These calculated values have been blurred a little, so none is exact.

For Al on Si's site next to C on O's site in α-quartz SiO2 (P3221) (remark: Al_Si–C_O(0) has rearranged away from the named sites), the (0/1+) donor level above the valence band at the approximate HSE06 level of theory is 3.7 eV.
Our approximate HSE06 estimate of the relative energy (N site in bulk-like In0.25Ga0.75N vs. main interface site) for S in place of N at the interface of In0.25Ga0.75N on GaN(0001) (2.85×10¹⁴ per cm²) is 0.09 eV.
With exchange and correlation described by approximate HSE06, the (1+/2+) double donor level above the valence band for B on Al's site next to Hf on Al's site in wurtzite AlN (P63mc) is about 0.20 eV.
Q: What is the approximate r²SCAN work of separation with slabs frozen at the interface geometry for crystalline Ti3WN4/amorphous Al2O3, interfacial oxygen 2 nm⁻² (remark: a learned potential made the glass)? A: about 2.7 J m-2.
The approximate PBE0 prediction for the (0/1+) donor level above the valence band of In vacancy in bixbyite In2O3 (Ia-3) (remark: the host may rearrange around v_In(+1)) is about 1.02 eV.
For the Ti-Li pair (TiMg–LiMg) in magnesium monoxide, the complex binding energy (energy cost of separating the pair) for neutral defects expected from approximate HSE06 is 5.1 eV.
With exchange and correlation described by approximate HSE06, the (2+/3+) triple donor level above the valence band for the Mo-Al pair (MoIn–AlIn) in bixbyite diindium trioxide is about 1.4 eV.
Within the approximate HSE06 + SOC approximation, the E_seg relative to the bulk for Si-site As at the junction of amorphous Ti0.50(Si,Ge)0.50 with Si0.5Ge0.5 (sample no. 9, layer 4, site no. 2, local environment: 1 Ge, 3 Si) takes the value -0.32 eV.
Checked the approximate r²SCAN (VASP, relaxed) E_seg relative to the bulk for Se substituting for Si in the film (site 5, 6 Ti and 2 Si neighbors) of the amorphous Ti0.50Si0.50/Si contact (wide sample 4) and got about -1.86 eV.
Approximate HSE06 | F on O's site next to Y on Hf's site in HfZrO4 (Pc, an ordered alloy) | complex binding energy (energy cost of separating the pair) for Fermi level at the conduction band minimum | about 0.1 eV
According to approximate HSE06, the (1+/2+) double donor level below the conduction band for Y on Zr's site next to Y on Zr's site in monoclinic ZrO2 (P21/c) (remark: the host may rearrange around Y_Zr–Y_Zr(+2); the host may rearrange around Y_Zr–Y_Zr(+1)) equals about 5.2 eV.
Note on Cd on Ga's site next to a vacancy of Ga in zinc-blende GaP (F-43m) (remark: Cd_Ga–v_Ga(0) can rearrange into a lower defect; the host may rearrange around Cd_Ga–v_Ga(0); Cd_Ga–v_Ga can rearrange into a lower defect; v_Ga can rearrange into a lower defect): complex binding energy (energy cost of separating the pair) for neutral defects with approximate HSE06 is 1.8 eV.
With approximate r²SCAN, the GB segregation energy at the energetically preferred site for the Li impurity in W at T = 700 K is -0.91 eV.
Next is Pm-3m LaMg(100) on P42/mnm GeO2(100) (remark: this method failed a lab check: a barrier's change between two metals on one substrate), where approximate r²SCAN+rVV10 with HSE06 band edges puts the Schottky barrier height for electrons at about 0.02 eV.
